Sr2EuO4 (I4/mmm, #139) by ML-r2SCAN+U => Drude plasma energy ħΩ_p 1.54 eV
Rh2NbZn (P4/mmm, #123) by ML-DFT-r2SCAN => Drude plasma energy ħΩ_p 5.79 eV
CrSnGeTe2Se3 (C2, #5) by ML-r2SCAN+rVV10 => Drude plasma energy ħΩ_p 1.67 eV
SrAg2Au (Cmcm, #63) by ML-DFT-r2SCAN => Drude plasma energy ħΩ_p 4.58 eV
Ba6Er3MgSi4 (Immm, #71) by ML-DFT-r2SCAN => Drude plasma energy ħΩ_p 1.39 eV
Au8InGe2 (C2/m, #12) by ML-DFT-r2SCAN => Drude plasma energy ħΩ_p 5.26 eV
Zr3Pd2Cu (P4/mmm) by ML-DFT-r2SCAN => Drude plasma energy ħΩ_p 4.71 eV
TaFeNiPt (Pmmm, #47) by ML-DFT-r2SCAN => Drude plasma energy ħΩ_p 3.50 eV
Ba2Ag2Au (C2/m, #12) by ML-DFT-r2SCAN => Drude plasma energy ħΩ_p 2.71 eV
Mn2Ir5Pt (I4/mmm) by ML-DFT-r2SCAN => unscreened plasma frequency ω_p from the r²SCAN functional 5.07 eV
Al20Cr4PdRh3 (P-6m2, #187) by ML-r2SCAN, from the Fermi surface => average unscreened plasma frequency 2.22 eV
Pd8GaSn2 (Immm) by ML-DFT-r2SCAN => Drude plasma energy ħΩ_p 4.98 eV
BaY9Ga15Co3Ir (P3m1, #156) by ML-DFT-r2SCAN => Drude plasma energy ħΩ_p 1.88 eV
Y2NiInGe5 (P-62m, #189) by ML-DFT-r2SCAN => Drude plasma energy ħΩ_p 4.05 eV
Ag5Cd8 (I-43m) by ML-DFT-r2SCAN => Drude plasma energy ħΩ_p 5.60 eV
ordered Ba0.5Sr1.5Cu (C2/m, #12) by ML-r2SCAN+rVV10 => Drude plasma energy ħΩ_p 2.19 eV